{"formula": "InGaAs (In content 87.5%)/Zn0.3125Cd0.6875S0.75Te0.25 interface, pseudomorphic on InP(001)", "xc": "ML-HSE06 + spin-orbit coupling", "remark": "this method failed a lab check", "hole barrier from the first layer into the second [eV]": 0.75}